SrTi<sub>5</sub>O<sub>11</sub> (I4<sub>1</sub>/acd), vacancy on the Ti sublattice by ML-r²SCAN with HSE06 band edges (remark: further charges may be stable) => transition level above valence band (0/-1) 1.55 eV
Cu4BaF10 (P21) by ML-r²SCAN => electron effective mass 20.1 electron masses
Ag<sub>3</sub>P<sub>11</sub> (Cm), neutral vacancy on the Ag sublattice, Ag-rich by ML-r²SCAN => formation energy 0.83 eV
monoclinic Pd<sub>5</sub>B<sub>2</sub>(100)/tetragonal BaZrN<sub>2</sub>(001) by ML-r²SCAN+rVV10 (remark: this method failed a lab check) => work of separation 1.73 J/m²
BaEuMo2O6 (P4/mmm) by ML-HSE => predicted band gap 0.00 eV
Sr<sub>3</sub>FeSn<sub>4</sub>P<sub>16</sub>O<sub>48</sub> (P2) by ML-HSE => predicted band gap 3.90 eV
melt-quenched amorphous 48SrO·39MgO·13SiO<sub>2</sub> by an ML model of a learned potential => density 3.77 g/cm³
CaCd3Ni2Sn8 (C2/m) by ML-r²SCAN => bulk modulus 59 GPa
Ba<sub>12</sub>Li<sub>2</sub>Cu<sub>5</sub>O<sub>18</sub> (R3m) by ML-r²SCAN+U => shear modulus 35.5 GPa
CuMg<sub>30</sub>MnO<sub>32</sub> (P4/mmm), 300 K by ML-r²SCAN+U => isotopically pure lattice thermal conductivity 22.6 W/(m K)
(110)-oriented Th<sub>5</sub>Zr<sub>6</sub>NbN<sub>12</sub> surface (P4/mmm) by ML-GGA-PBEsol => work function 2.24 eV
GaCoAuAl (F-43m) by ML-r²SCAN => predicted band gap 0.00 eV